ML-r2SCAN meta-GGA gives Sr2Pd3AsSb2 (space group Immm) an absorption of a small sphere in water (700 to 1350 nm) of 9.0 μm²/μm³.

ML-r2SCAN meta-GGA gives Pd7GeGa2 (space group I4/mmm) an absorption of a small sphere in water (700 to 1350 nm) of 4.31 μm²/μm³.

ML-r2SCAN meta-GGA predicts that MgSr6Ca (space group Pm-3) has an absorption of a small sphere in water (700 to 1350 nm) of 6.04 μm²/μm³.

ML-r2SCAN meta-GGA predicts that FeCoPd2Pt2 (space group Pmmm) has an absorption of a small sphere in water (700 to 1350 nm) of 3.36 μm²/μm³.

ML-r2SCAN meta-GGA predicts that Mg3Rh2PdSn3 (space group P-62m) has an absorption of a small sphere in water (700 to 1350 nm) of 5.71 μm²/μm³.

ML-r2SCAN meta-GGA predicts that TaCu5NiPd7 (space group Cmcm) has an absorption of a small sphere in water (700 to 1350 nm) of 3.65 μm²/μm³.

ML-r2SCAN meta-GGA predicts that GaAu2In2 (space group C2/c) has an absorption of a small sphere in water (700 to 1350 nm) of 2.45 μm²/μm³.

ML-r2SCAN meta-GGA predicts that KAl5Sn2Pt6Rh2 (space group Pmm2) has an absorption of a small sphere in water (700 to 1350 nm) of 5.33 μm²/μm³.